Surrogate-model predictions

estimated r²SCAN+rVV10 gives L12 VRh3(100) on a trigonal SnS2(0001) substrate (remark: this method failed a lab check: work of separation) a work of separation of 3.3 J/m². estimated r²SCAN+rVV10 predicts that cubic Fe(111) on a tetragonal Ti5Se4(110) substrate has a work of separation of 2 J/m². estimated r²SCAN+rVV10 predicts that α-Tl(0001) on a body-centered cubic V(110) substrate has a work of separation of 2.2 J/m². estimated r²SCAN+rVV10 gives cubic LaRu2(111) on an orthorhombic BaPdS2(110) substrate (remark: this method failed a lab check: work of separation) a work of separation of 1.8 J/m². estimated r²SCAN+rVV10 predicts that P63/mmc ScTe(10-10) on C2/m BiSe2(10-1) (remark: this method failed a lab check: work of separation) has a work of separation of 1.4 J/m². estimated r²SCAN+rVV10 gives cubic RhSi(100) on a hexagonal MoSe2(0001) substrate (remark: this method failed a lab check: work of separation) a work of separation of 0.6 J/m². estimated r²SCAN+rVV10 gives M-LiTa3O8(110) on a rhombohedral RbErS2(10-14) substrate a work of separation of 0.5 J/m². estimated r²SCAN+rVV10 predicts that hexagonal WN(10-12) on a B1 HoAs(100) substrate has a work of separation of 2.7 J/m². estimated r²SCAN+rVV10 predicts that a Zr(0001) coating on wurtzite-structured ZnO(10−10) (remark: this method failed a lab check: a work of adhesion's change between two substrates) has a work of separation of 2.8 J/m². estimated r²SCAN+rVV10 gives tetragonal MoB(001) on a cubic RuSe2(100) substrate (remark: this method failed a lab check: work of separation) a work of separation of 1.9 J/m². estimated r²SCAN+rVV10 gives cubic Ir(100) on an α-SrTa2O6(001) substrate (remark: this method failed a lab check: work of separation) a work of separation of 1.5 J/m². estimated r²SCAN+rVV10 gives tetragonal TiGa3(112) on a wolframite-type InNbO4(110) substrate (remark: this method failed a lab check: work of separation) a work of separation of 1.4 J/m².